Approximate values: calculated results with some random noise added.

Turning to PbHfO3/LaYO3 on LaIn0.75Y0.25O3(001), the approximate dielectric-dependent hybrid+SOC hole barrier from the first layer into the second amounts to 0.75 eV.
If approximate HSE06+SOC is used for the junction between In₀.₂₅Al₀.₇₅As₀.₆₈₇₅Sb₀.₃₁₂₅ and InGaAs (In fraction 0.5) (substrate: InP(001)), the resulting hole barrier from the first layer into the second is 0.06 eV.
The hole barrier from the first layer into the second for the junction between Zn₀.₅Cd₀.₅S₀.₁₈₇₅Se₀.₅₆₂₅Te₀.₂₅ and Zn₀.₃₁₂₅Cd₀.₃₇₅Mg₀.₃₁₂₅S₀.₆₈₇₅Se₀.₃₁₂₅ (substrate: InP(001)), according to approximate HSE06+SOC, is about 0.8 eV.
The hole barrier from the first layer into the second that approximate HSE06+SOC assigns to the junction between ZnTe and HgMgSe (Hg fraction 0.375) (substrate: ZnTe(001)) is 0.9 eV.
The short answer is that the approximate HSE06+SOC hole barrier from the first layer into the second for the junction between InGaP (In fraction 0.8125) and InGaAs (In fraction 0.875) (substrate: InP(001)) is about -0.55 eV.
Evaluating the hole barrier from the first layer into the second for the junction between AlAs and GaAsSb (Sb fraction 0.1875) (substrate: In₀.₅Al₀.₅P(001)) with approximate HSE06+SOC gives -0.88 eV.
The approximate HSE06+SOC prediction for the hole barrier from the first layer into the second of the junction between Al₀.₁₂₅Ga₀.₈₇₅As₀.₃₁₂₅P₀.₆₈₇₅ and AlGaP (Al fraction 0.5) (substrate: GaP(001)) is 0.47 eV.
[approximate dielectric-dependent hybrid+SOC] The hole barrier from the first layer into the second for the junction between LaAl₀.₂₅In₀.₇₅O₃ and KNbO₃ (substrate: LaAl₀.₂₅In₀.₇₅O₃(001)) is -0.28 eV.
Property: hole barrier from the first layer into the second; system: the junction between PbHfO₃ and KTa₀.₅Nb₀.₅O₃ (substrate: KTa₀.₅Nb₀.₅O₃(001)); approximate dielectric-dependent hybrid+SOC value: 0.8 eV.
System: the junction between In₀.₂₅Al₀.₀₆₂₅Ga₀.₆₈₇₅Sb and In₀.₁₈₇₅Al₀.₇₅Ga₀.₀₆₂₅Sb (substrate: InAs(001)); functional: approximate HSE06+SOC; hole barrier from the first layer into the second: about 0.40 eV.
Approximate HSE06+SOC | Al0.6875Ga0.3125N/Al0.8125Ga0.1875N on GaN(0001) (remark: this method failed a lab check: barrier for holes) | hole barrier from the first layer into the second | 0.16 eV
Next is Al0.9375Ga0.0625Sb/InAs on Al0.9375Ga0.0625Sb(001), where approximate HSE06+SOC puts the hole barrier from the first layer into the second at -0.1 eV.
Result for In0.25Al0.75As0.375P0.625/GaAs on GaAs(001), approximate HSE06+SOC level, hole barrier from the first layer into the second: -0.6 eV.
